Approximate values from a learned model for possibly hypothetical materials (not first-principles results)

With ML-r²SCAN, we obtain for ZrFeSb (P6_3mc) a resistivity at 300 K of 94 μΩ cm.

With ML-r²SCAN, we obtain for BaPt2Zn9 (P6/mmm) a resistivity at 300 K of 28.1 μΩ cm.

Calculations on CaCu4Au (P-6m2) with ML-r²SCAN yield a resistivity at 300 K of 7.3 μΩ cm.

With ML-r²SCAN, we obtain for ZrTi3VB7 (P31m) a resistivity at 300 K of 11.9 μΩ cm.

With ML-r²SCAN, we obtain for V3B2 (P4/mbm) a resistivity at 300 K of 9.7 μΩ cm.

Calculations on Hf2AlO (P6_3/mmc) with ML-r²SCAN yield a resistivity at 300 K of 26.2 μΩ cm.

With ML-r²SCAN, we obtain for SrAlSi (P-6m2) a resistivity at 300 K of 55 μΩ cm.

With ML-PBEsol + SOC, we obtain for Ta4Ti15P16N2 (Fm-3m) a resistivity at 300 K of 100 μΩ cm.

Calculations on YZnSi (P-6m2) with ML-GGA-PBEsol yield a resistivity at 300 K of 24.9 μΩ cm.

Calculations on Fe6GaSi (P4/mmm) with ML-GGA-PBEsol yield a resistivity at 300 K of 22.5 μΩ cm.

Calculations on HfTi7Ni4Mo4 (P1) with ML-r²SCAN yield a resistivity at 300 K of 88 μΩ cm.

Calculations on LaSm6Si4Ge3 (P-31m) with ML-r²SCAN yield a resistivity at 300 K of 76 μΩ cm.

With ML-GGA-PBEsol, we obtain for ZnMn2S4 (Fd-3m) a resistivity at 300 K of 87 μΩ cm.

With ML-r²SCAN, we obtain for Ta2WB2 (P4/mbm) a resistivity at 300 K of 15.0 μΩ cm.

Calculations on SrMgZn (P4/nmm) with ML-r²SCAN yield a resistivity at 300 K of 20.7 μΩ cm.

Calculations on SrLa3Ir4 (Pmm2) with ML-r²SCAN yield a resistivity at 300 K of 38.4 μΩ cm.